# Values estimated by a neural network for materials that may not exist

With ML-r²SCAN+rVV10, we obtain for TlAcP₂S₆ (P2₁/c, no. 14) a conduction-band effective mass of 1.79 m0.

With ML-r²SCAN, we obtain for OV₅Co₃ (P3̄m1, no. 164) a formation energy from the elements of -0.51 eV atom⁻¹.

With ML-r²SCAN, we obtain for Sn₂ZnAg₃ intermetallic (P4/mmm, no. 123) a B0 of 75 GPa.

Calculations on CaMo(BO₃)₂ (C2/c, no. 15) with ML-r²SCAN+U yield a G-modulus of 61 GPa.

With ML-r²SCAN with HSE06's shift, we obtain for amorphous Hf92Ti8 oxynitride with 42% N (remark: a learned potential made the glass; this method failed a lab check) an estimated optical band gap (Tauc) of 3.19 eV.

Calculations on calcium hafnium nitride (Ca₆Hf₁₃N₁₉) (R3̄, no. 148) with ML-GGA-PBEsol yield a room-temperature resistivity of 23.8 μΩ-cm.

Calculations on the Ge_Ca + Ca_Ge antisite pair in CaGeO₃ (P1̄, no. 2) (charge: 0) with ML-r²SCAN yield a defect formation energy E_form of a closely spaced antisite pair of 3.28 eV.

Calculations on a Mg atom occupying an Al lattice site in gallium aluminum oxide (GaAlO₃) (Pna2₁, no. 33) with ML-r²SCAN with HSE06 band edges (remark: further charges may be stable) yield a (-1/0) thermodynamic transition level above the valence band edge of 1.79 eV.

Calculations on CuSi₂N₃ (Cmc2₁, no. 36) with ML-r²SCAN yield a formation energy from the elements of -0.83 eV atom⁻¹.

Calculations on the AlSb₀.₉₃₇₅N₀.₀₆₂₅/In₀.₃₁₂₅Al₀.₂₅Ga₀.₄₃₇₅As₀.₇₅Sb₀.₂₅ interface grown on GaSb(001) with ML-HSE06 + SOC (remark: this method failed a lab check) yield a valence-band offset (AlN₀.₀₆₂₅Sb₀.₉₃₇₅ minus In₀.₃₁₂₅Al₀.₂₅Ga₀.₄₃₇₅As₀.₇₅Sb₀.₂₅) of -0.08 eV.

With ML-r²SCAN+rVV10, we obtain for Pm-3m ZrIr3(111) on Pbcn CaNb2O6(100) (remark: this method failed a lab check) a separation work of 1.04 J/m2.

With ML-r²SCAN, we obtain for a (001)-oriented surface of gold scandium oxide (Au₂ScO₄) (C2/c, no. 15) a specific surface energy of 1.13 J/m2.

Calculations on ZrTi4Be5 (P4/mmm) with ML-r²SCAN yield a Drude plasma frequency of 2.38 eV.

With ML-r²SCAN with hybrid band edges, we obtain for Ga₂AsP with a Zr₀.₁Hf₀.₉O₂ overlayer (remark: a learned potential made the glass; this method failed a lab check) an electron tunneling barrier of 1.61 eV.

Calculations on H in an interstitial position in ordered GaSb₀.₇₅As₀.₂₅ (I4̄2m, no. 121) with an ML model of the study of a defect (r²SCAN+rVV10, against HSE06's band edges) (remark: further charges may be stable) yield an E_f(defect) at EF = (EV + EC)/2 for the most favorable chemical potentials of 1.99 eV.

With ML-r²SCAN+rVV10, we obtain for Mn₂WSe₄ in bilayer form (remark: this method failed a lab check) an interfacial work of separation of 0.350 J/m2.

With ML-r²SCAN+rVV10, we obtain for hexagonal TaB₂(0001) on top of fcc Pt(100) (remark: this method failed a lab check) a separation work of 6.53 J/m2.

Calculations on Mg₂SeO (I4̄2d, no. 122) with ML-r²SCAN (remark: without LO-TO splitting) yield a highest phonon wavenumber at q = 0 (without LO–TO splitting) of 506 1/cm.

Calculations on a (116)-oriented surface of Y₄BSe₂S (I4̄m2, no. 119) with ML-r²SCAN+rVV10 yield a specific surface energy of 0.93 J/m2.

Calculations on a hexagonal Si₃N₄(101̄0)/rhombohedral Bi₂Te₃(0001) heterostructure with ML-r²SCAN+rVV10 with HSE06 band edges yield a valence-band offset (Si₃N₄ minus Bi₂Te₃) of -1.24 eV.

Calculations on Sc₆PtP₂S₃ (C2/m, no. 12) with ML-GGA-PBEsol yield a B0 of 104 GPa.

With ML-r²SCAN+rVV10, we obtain for amorphous HfO₂-Y₂O₃-Nb₂O₅-SiO₂ (15 mol% SiO₂, 12.5 mol% Y₂O₃ and 12.5 mol% Nb₂O₅, balance HfO₂) (remark: a learned potential made the glass) an E of 116 GPa.

Calculations on 1L-WSe₂ on a TaN(100) electrode with ML-r²SCAN+rVV10 yield a work of adhesion W_adh for rigid separation of 1.13 J/m2.

With ML-r²SCAN, we obtain for amorphous SiO₂/HfO₂ with a mixed-oxide dipole layer (75% Ta, 25% Be) (remark: a learned potential made the glass; this method failed a lab check; the HfO2 is largely crystalline) a threshold voltage shift of -0.067 V.

With ML-HSE06, we obtain for sodium rhodium sulfide (NaRh₅S₈) (P1̄, no. 2) an estimated band gap of 1.19 eV.

With an ML model of a learned potential, we obtain for amorphous Si₀.₅₈Y₀.₄₂O₁.₀₅N₀.₄₉ a density (d) of 3.88 g/cm³.

With ML-r²SCAN, we obtain for RbPbAsO₄ (P2₁/m, no. 11) (at T = 300 K) a lattice thermal conductivity κ_pure of isotopically pure material of 0.74 W/m-K.

Calculations on RbTl3Ga6Br20 (P3m1) with ML-r²SCAN+rVV10 yield a conduction-band effective mass of 0.97 m0.

With ML-r²SCAN, we obtain for amorphous Hf40Al34Ti26 oxide (remark: a learned potential made the glass) a DC dielectric constant of 17.4.

With ML-r²SCAN, we obtain for PaCo₂Ga intermetallic (Fm3̄m, no. 225) a formation energy from the elements of -0.20 eV atom⁻¹.

With ML-r²SCAN, we obtain for La2Tm2Zn17Au (R-3m) a G-modulus of 48.4 GPa.

With ML-r²SCAN, we obtain for Zr2MoPd (P4/mmm) a G-modulus of 44.1 GPa.